Crystal & Symmetry & Method & Remark & Result \\
\hline
La10Ti5Bi4Se & I4/mmm, tetragonal & ML-r2SCAN+rVV10 & - & bulk modulus B0 55 GPa \\
Si0.43Al0.29Bi0.28O1.005N0.473 glass & - & ML-r2SCAN & a learned potential made the glass & static dielectric constant 11.6 \\
cubic LiCl(100)/trigonal SiO2(10-10) heterostructure & - & ML-r2SCAN+rVV10 with HSE06 band edges & - & Ev(LiCl) - Ev(SiO2) 0.97 eV \\
Si0.77La0.16Ta0.07O1.374N0.387 glass & - & ML-r2SCAN & a learned potential made the glass & ΔE_form -2.57 eV/atom \\
junction between InP and GaAs0.5625Sb0.4375, strained to InP (001) & - & ML-HSE06 with spin–orbit coupling & this method failed a lab check & Ec(GaAs0.5625Sb0.4375) - Ec(InP) 0.10 eV \\
ZrAuIn & P6_3mc, hexagonal & ML-r2SCAN & - & plasma frequency 1.54 eV \\
junction between Al0.125Ga0.875As0.5625Sb0.4375 and In0.9375Ga0.0625As0.25P0.75, strained to InP (001) & - & ML-HSE06 with spin–orbit coupling & this method failed a lab check & Ec(In0.9375Ga0.0625As0.25P0.75) - Ec(Al0.125Ga0.875As0.5625Sb0.4375) -0.34 eV \\
Sc0.4Si0.37Y0.23O0.842N0.562 glass & - & an ML model of a learned potential & - & density ρ 3.88 g/cm³ \\